compound  space group  functional  incompressibility [GPa]
AlTa11N12  P-1  ML-DFT (r2SCAN)  334
I2TeBr6  R-3  ML-r²SCAN+rVV10  12.8
NiCuAu₂  P4/mmm  ML-DFT (r2SCAN)  169
YCu6Te2P12I5  Pm  ML-DFT (r2SCAN)  32.7
Cu₂Ti₂SnO₇  Cmcm  ML-DFT (r2SCAN)  143
Rb₂SiSb₂  Ibam  ML-DFT (r2SCAN)  16.6
Ca₂Mn₂Au₃F₁₇  P1  ML-r²SCAN+U  29.5
CrNi₆Cu  P4/mmm  ML-DFT (r2SCAN)  200
ZrPt₂Ag  I4/mmm  ML-DFT (r2SCAN)  197
TcGa₃O₆  P1  ML-r²SCAN+U  206
Zn2Co3O8  P-1  ML-r²SCAN+U  170
ThSc₈UGeTe₈  C2  ML-DFT (r2SCAN)  65
Tb₅Ru₂Sb₂  Cmcm  ML-DFT (r2SCAN)  73
In3RhIr2Ge3  P-62m  ML-DFT (r2SCAN)  141
ordered CdSe₀.₂S₀.₈  R3m  ML-DFT (r2SCAN)  58
HgCu₃Mn₄O₁₂  F4̄3m  ML-r²SCAN+U  214